{"compound": "NaCuS2", "space_group": "Cccm", "method": "ML-r²SCAN+rVV10", "remark": "without LO-TO splitting", "top zone-centre optical mode [cm-1]": 396}
{"compound": "PdZn", "space_group": "Pmma", "method": "ML-r2SCAN meta-GGA", "remark": "without LO-TO splitting", "top zone-centre optical mode [cm-1]": 209}
{"compound": "F12Li3Nb3OS2", "space_group": "Cmcm", "method": "ML-r²SCANh", "remark": "without LO-TO splitting", "top zone-centre optical mode [cm-1]": 926}
{"compound": "InLa3S7Zn", "space_group": "P63", "method": "ML-r2SCAN meta-GGA", "remark": "without LO-TO splitting", "top zone-centre optical mode [cm-1]": 367}
{"compound": "B6Mg4O12S", "space_group": "I-43m", "method": "ML-r2SCAN meta-GGA", "remark": "without LO-TO splitting", "top zone-centre optical mode [cm-1]": 1088}
{"compound": "EuIr2Sb2", "space_group": "P3221", "method": "ML-r2SCAN meta-GGA", "remark": "without LO-TO splitting", "top zone-centre optical mode [cm-1]": 225}
{"compound": "Pt3Ru4", "space_group": "I4/mmm", "method": "ML-r2SCAN meta-GGA", "remark": "without LO-TO splitting", "top zone-centre optical mode [cm-1]": 242}
{"compound": "CaN6Ti4", "space_group": "Cmcm", "method": "ML-PBE0", "remark": "without LO-TO splitting", "top zone-centre optical mode [cm-1]": 850}
{"compound": "Ta3PtSe8", "space_group": "Cm", "method": "ML-r²SCAN+rVV10", "remark": "without LO-TO splitting", "top zone-centre optical mode [cm-1]": 280}
{"compound": "O7SrW3", "space_group": "Pmmn", "method": "ML-r²SCAN+U", "remark": "without LO-TO splitting", "top zone-centre optical mode [cm-1]": 801}
{"compound": "Ba2SrRu2O10", "space_group": "I41/a", "method": "ML-r2SCAN meta-GGA", "remark": "without LO-TO splitting", "top zone-centre optical mode [cm-1]": 832}
{"compound": "F9Rb3SrZn2", "space_group": "P-3m1", "method": "ML-r2SCAN meta-GGA", "remark": "without LO-TO splitting", "top zone-centre optical mode [cm-1]": 473}
{"compound": "Cr5S8Tl", "space_group": "C2/m", "method": "ML-r2SCAN meta-GGA", "remark": "without LO-TO splitting", "top zone-centre optical mode [cm-1]": 379}
{"compound": "CoO6PoSr2", "space_group": "P21/c", "method": "ML-PBEsol+U", "remark": "without LO-TO splitting", "top zone-centre optical mode [cm-1]": 620}
{"compound": "MgFe2HgC4O12", "space_group": "P2/c", "method": "ML-r²SCAN+U", "remark": "without LO-TO splitting", "top zone-centre optical mode [cm-1]": 1531}
{"compound": "P2Ra6S12Se2Y", "space_group": "Cmce", "method": "ML-r²SCAN+rVV10", "remark": "without LO-TO splitting", "top zone-centre optical mode [cm-1]": 579}